ML-QSGW gives TaNbO4 [C2/m] an estimated energy band gap of 1.3 eV.
ML-HSE06 hybrid DFT gives AgUF6 [R-3] an estimated energy band gap of 3.7 eV.
ML-G0W0 with spin-orbit coupling gives MnY6Si2S14 [P3, trigonal] an estimated energy band gap of 2.8 eV.
ML-HSE06 hybrid DFT gives Rb2Np2S5 [Cmce] an estimated energy band gap of 1.5 eV.